Estimates for ideal, clean interfaces

Crystal & Theory & Remark & Result \\
\hline
Im-3m W(110) on P-6m2 ZrTe(10-10) & estimated r²SCAN+rVV10 & - & interface separation energy 1.91 J m⁻² \\
Fe(100)/Y$_{2}$C(10$\bar{1}$4) & estimated r²SCAN+rVV10 & - & interface separation energy 2.46 J m⁻² \\
TiSi$_{2}$(111) (Fddd)/LaCu$_{2}$(10$\bar{1}$0) & estimated r²SCAN+rVV10 & - & interface separation energy 2.7 J m⁻² \\
P6/mmm YSi2(10-10) on P63/mmc YSF(10-10) & estimated r²SCAN+rVV10 & this method failed a lab check: work of separation & interface separation energy 0.38 J m⁻² \\
Os(0001) on a GaN(10$\bar{1}$0) substrate & estimated r²SCAN+rVV10 & this method failed its lab check & work of interfacial separation per unit area 2.35 J m⁻² \\
P4/mbm YB4(001) on Pm-3m LuMg(100) & estimated r²SCAN+rVV10 & - & interface separation energy 5.52 J m⁻² \\
Fe$_{2}$B(101)/MnPd(001) & estimated r²SCAN+rVV10 & - & interface separation energy 4.03 J m⁻² \\
TaN(10$\bar{1}$0) (P$\bar{6}$m2)/Cd(10$\bar{1}$1) & estimated r²SCAN+rVV10 & - & interface separation energy 1.02 J m⁻² \\
ScGe$_{2}$(001)/Si(100) & estimated r²SCAN+rVV10 & this method failed a lab check: work of separation & interface separation energy 1.86 J m⁻² \\
Co$_{2}$MnSi(110)/BAs(110) & estimated r²SCAN+rVV10 & this method failed a lab check: work of separation & interface separation energy 2.33 J m⁻² \\
FeNi(101)/ZnSiAs$_{2}$(110) & estimated r²SCAN+rVV10 & this method failed a lab check: work of separation & interface separation energy 2.21 J m⁻² \\
Pm-3m PaIr3(100) on Fm-3m KH(100) & estimated r²SCAN+rVV10 & this method failed a lab check: work of separation & interface separation energy 1.9 J m⁻² \\
FeCo(110)/SrS(100) & estimated r²SCAN+rVV10 & this method failed a lab check: work of separation & interface separation energy 1.01 J m⁻² \\
CrB$_{4}$(001)/LiO(0001) & estimated r²SCAN+rVV10 & this method failed a lab check: work of separation & interface separation energy 1.02 J m⁻² \\
KZnF$_{3}$(110)/Bi$_{2}$O$_{2}$Te(103) & estimated r²SCAN+rVV10 & - & interface separation energy 0.57 J m⁻² \\
LaPb$_{3}$(110)/W$_{5}$Si$_{3}$(110) & estimated r²SCAN+rVV10 & - & interface separation energy 2.37 J m⁻² \\
Hf(0001) on a Bi$_{2}$O$_{3}$(010) substrate & estimated r²SCAN+rVV10 & this method failed a lab check: a work of adhesion's change between two substrates & work of interfacial separation per unit area 2.77 J m⁻² \\
La(001) on a Ti$_{2}$N(111) substrate & estimated r²SCAN+rVV10 & this method has passed no lab check, and failed one on pairs that react & work of interfacial separation per unit area 2.05 J m⁻² \\
TiB$_{2}$(0001)/GdGaO$_{3}$(100) & estimated r²SCAN+rVV10 & this method failed a lab check: work of separation & interface separation energy 3.5 J m⁻² \\
perovskite CaSnO$_{3}$(010)/La$_{2}$O$_{2}$Te(102) & estimated r²SCAN+rVV10 & - & interface separation energy 1.69 J m⁻² \\
rhombohedral LaAlO$_{3}$(10$\bar{1}$4)/RbErO$_{2}$(10$\bar{1}$4) & estimated r²SCAN+rVV10 & - & interface separation energy 1.14 J m⁻² \\
P63/mmc Na3Sb(0001) on R-3 La4Ti3O12(01-12) & estimated r²SCAN+rVV10 & - & interface separation energy 1.34 J m⁻² \\
SrMg(100)/Cs(110) & estimated r²SCAN+rVV10 & - & interface separation energy 0.49 J m⁻² \\
P4/mmm BaNb4O6(100) on C2/m Ni3Sn4(001) & estimated r²SCAN+rVV10 & - & interface separation energy 2.11 J m⁻² \\